Q: What does ML-r2SCAN give for Sc₂Pd₃CuSi₄ [P4̄m2, no. 115]?
A: The Im ε_inter at ħω = 0.75 eV is 31.

Q: What does ML-r2SCAN+rVV10 give for AlSe2 [P1]?
A: The bandgap pressure coefficient α_P is -8 meV/GPa.

Q: What does ML-r2SCAN give for Sr2Si2Ru3 [C2/m]?
A: The lowest plasmon energy is 15 eV.

Q: What does ML-r2SCAN+rVV10 shifted to the HSE06 gap give for Ca₃O(OH)₄ [P3̄m1, no. 164]?
A: The α at 589 nm (direct transitions only) is 0 per μm.

Task: estimate the ML-r2SCAN result for MgAlSn [I4mm].
Answer: lowest free-carrier plasma energy 8.5 eV

Q: What does ML-r2SCAN + spin-orbit coupling give for SrCa₂Cd₃H₂N₃Cl [P2₁2₁2₁, no. 19]?
A: The conduction-band spin-splitting coefficient α is 0.078 eV Å.

Task: estimate the ML-r2SCAN result for Ba₂AlTiSi₂O₉F [P1, no. 1].
Answer: largest electromechanical coupling k_t² 0.8 %

Task: estimate the ML-r2SCAN+rVV10 shifted to the HSE06 gap result for Mg₄Ag₈Sn₃GeSe₁₆ [I4̄, no. 82].
Answer: ideal solar cell efficiency for a 0.5 μm thick absorber with direct absorption only 32 %

Q: What does ML-r2SCAN give for Li₈Sc₃Al₂Fe₆O₂₁ [R3̄m, no. 166]?
A: The energy gain of the FM state over the most stable alternative spin configuration is -54 meV per magnetic atom.

Task: estimate the ML-r2SCAN result for Sr2O6P3 [P-62m].
Answer: hyperbolic spectral bandwidth Δ(ħω) 1.05 eV

Task: estimate the ML-r2SCAN result for Mg₆In₅Ga [Immm, no. 71].
Answer: reflectivity (633 nm) 76 %

Task: estimate the ML-r2SCAN result for Al₆Ga₅Fe₆Sn₅ [P2₁, no. 4].
Answer: largest local spin moment inside an integration sphere 2.0 μB

Q: What does ML-r2SCAN+rVV10 give for RbLaMgSe₃ [Cmcm, no. 63]?
A: The electron density-of-states effective mass is 1.0 mₑ.

Q: What does ML-r2SCAN give for CaCu5-type GdCu₅?
A: The average sound velocity is 2.5 km s⁻¹.

Q: What does ML-HSE06 give for AlTaGeO₆ [P4₂nm, no. 102]?
A: The magnetic moment per atom is 0.00 μB/atom.

Task: estimate the ML-r2SCAN shifted to the HSE06 gap result for FrSc(SeO₄)₂ [P3̄, no. 147].
Answer: n_c(589 nm) 1.7